Crystal  Space group  System  Method  Constant-volume volumetric heat capacity ρc_v [MJ/(m³ K)]
TlSbS2 (thallium antimony disulfide)  #166  at 300 K  ML-r²SCAN+rVV10  1.55